orthorhombic Si2STe3 in Pbam was studied in ML-r2SCAN+rVV10, where its energy of formation equals -0.20 eV per atom.

Within ML-r2SCAN+rVV10 with HSE06 band edges, Ta(110) on BaF2(111) (fluorite structure) is found to have an electron barrier of 2.36 eV.

Within ML-r2SCAN+rVV10 with HSE06 band edges, a strontium substitutional on silver in cubic NbAg3S4 in P-43m (under the most favorable growth conditions for the defect) (remark: further charges may be stable) is found to have a formation energy with Fermi level in mid gap of 2.12 eV.

Within ML-r²SCAN, the hexagonal Mn2Si4Mo3(10-11) surface in P6222 is found to have an adsorption energy of C by r2SCAN of 2.06 eV.

tetragonal MgSr2C4 in P4/mbm was studied in ML-r²SCAN, where its bulk modulus equals 73 GPa.

Within ML-r2SCAN with HSE06 band edges, an iron substitutional on vanadium in palmierite-type strontium orthovanadate (remark: further charges may be stable) is found to have a transition level above valence band (0/-1) of 2.93 eV.

Within ML-r²SCAN, SrBi2O4 in C2/m (at 300 K) is found to have an isotopically pure lattice thermal conductivity of 2.88 W/(m K).

Within ML-HSE06, the olivine-type calcium orthogermanate(110) surface (from the bulk band edges) is found to have an ionization potential of 7.45 eV.

Within ML-r²SCAN, strontium dissolved at low concentration in hexagonal cobalt in P63/mmc is found to have a heat of solution from its element of 4.59 eV.

Within ML-r²SCAN, the cubic ZnMg31O32(310) surface in Pm-3m is found to have a surface energy of 1.65 J/m².

Within ML-r2SCAN+rVV10, Ibam Ti6Ge5(010) on Fd-3m Si(111), fit 2 (remark: this method failed a lab check) is found to have a work of separation of 2.68 J/m².

tetragonal AgCu2ZnTl4F16 in I41md was studied in ML-r²SCAN, where its energy of formation equals -1.94 eV per atom.

The (010) surface of Sc4PdC2 in Cmcm was studied in ML-r²SCAN, where its surface energy equals 1.34 J/m².

Within ML-r²SCAN, Ba14Au6N3 in P3m1 is found to have a shear modulus of 7.0 GPa.

Within ML-r2SCAN+rVV10 with HSE06 band edges, cubic ScPd3(100)/orthorhombic PbBr2(101) (remark: this method failed a lab check) is found to have an electron barrier of 0.99 eV.

Within ML-r²SCAN, SiO2/HfO2 (amorphous, oxide dipole layer with Sn/Li = 75/25) (remark: a learned potential made the glass; this method failed a lab check; the HfO2 is largely crystalline) is found to have a threshold shift of -0.269 V.